Estimates, from a fitted model

Columns: ML-estimated highest phonon frequency [THz]; ML-estimated incompressibility [GPa]; ML-estimated Debye temperature [kelvins]; ML-estimated volume per atom [Å³]
IrFeCa$_2$O$_6$, 20 170 452 11.4
Rb$_2$O$_{1.96}$S$_{0.04}$, 25 28 177 22
B$_{0.66}$C$_{0.34}$N$_{0.67}$, 39 350 1658 6.4
In$_2$Y, 5.5 63 230 25
PtCsC$_2$, 63 39 182 26
Rb$_2$Te$_{0.9}$Sn$_{0.1}$Cl$_6$, 9.1 15 158 30
Sb$_{0.5}$P$_{0.5}$F$_5$, 31 11 209 14.8
InLiRb$_2$Cl$_6$, 9.6 22 208 26
SnBa$_2$, 3.4 22 144 44
BaNiP, 10 73 267 22
Nd2AlGa7P10, 13 80 383 21
CoMnY$_2$S$_6$, 11 68 315 19.4
SbBr3Cl8 (space group P-1), 13 8 126 31
Sm$_4$Ga$_3$FeO$_{12}$, 21 190 479 11.6
FeCl$_3$O$_9$, 35 23 266 14.6
La$_2$O$_2$Bi$_2$, 12 63 200 25
Co$_{0.97}$Ni$_{0.03}$S$_{1.33}$, 12 110 437 14.9
SrS$_3$Ru, 11 80 294 19.5
Sr1.75Ca0.25NiWO6, 26 150 429 12.2
Te$_{0.27}$S$_{0.73}$, 12 14 175 26
MgH$_2$SeO$_5$, 78 48 440 10.6
MnLi$_2$SO$_5$ (space group C2/c), 38 61 463 11.1
CuBa$_2$Si$_3$, 12 54 310 26
Zr0.9Sc0.1O1.9524, 22 180 571 11.5